Estimated by a model fitted to DFT

Q: What does estimated HSE06 give for interstitial Cr next to interstitial F in 4H-SiC?
A: The binding energy (positive if they attract) (Cr_i(+1) + F_i(-1) → Cr_i–F_i(0)) is 1.06 eV.

Task: estimate the ML-estimated HSE06 result for Cl at a site normally held by Se immediately neighbouring the As_Zn substitutional defect in zinc-blende ZnSe.
Answer: energy gain upon As_Zn(-1) + Cl_Se(+1) → As_Zn–Cl_Se(0) 1.1 eV